Wherever a method is named below, the value is a machine-learned estimate of what it would give, not a calculation or measurement. Some random noise has been added.

Method: ML-estimated r²SCAN; property: interface segregation energy; structure: a single Li interstitial in the interfacial region of a-La0.8Si0.2O1.6/Si(001) (remark: an idealized interface; a learned potential made the glass); value: -0.7 eV.
Checked the ML-estimated r²SCAN interface segregation energy (lowest-energy interface site minus semiconductor bulk site) for Te on the Ge sublattice at an interface site in the HfGe/Ge(110) stack (remark: an idealized interface) and got about -2.13 eV.
Next is the N_i defect in the interfacial region of Zr5Si3/Ge(110) (remark: an idealized interface), where ML-estimated r²SCAN puts the interfacial dopant segregation energy at -2.27 eV.
We consider one S atom in place of a host Si atom at the buried interface of a-Al2Hf2O7-covered Si(001) (remark: an idealized interface; a learned potential made the glass), for which the ML-estimated r²SCAN interfacial segregation energy (energy at the preferred interface site, taking the semiconductor interior as zero) is -1.5 eV.
What does ML-estimated r²SCAN give for the dopant segregation energy of substitutional Se at the interface that Si(001) forms with a-Ho2Si2O7 (remark: an idealized interface; a learned potential made the glass)? about -1.3 eV.
This section concerns the NbCo2Ga/Si(001) interface with the Al interstitial (remark: an idealized interface), whose interface segregation energy (referenced to the dopant inside the semiconductor, negative if the best interface site attracts it) in ML-estimated r²SCAN is -1.8 eV.
